{"compound": "monoclinic Ag4B4TeS7", "space_group": "P2, no. 3", "method": "ML-HSE06", "remark": "without LO-TO splitting", "highest-frequency Γ mode without LO–TO splitting [cm^-1]": 759}
{"compound": "SnSe monolayer supported on Tl(10-10)", "method": "ML-r²SCAN+rVV10 with HSE06 band edges", "remark": "this method failed a lab check", "electron injection barrier [eV]": 0.50}